# Estimates from a network trained on simulations for materials that may not exist (not simulated directly)

ML-DFT (r2SCAN) run on Be₃Au/a-SiO₂ stack (remark: a learned potential made the glass) finished: unrelaxed W_ad = 1.71 J/m^2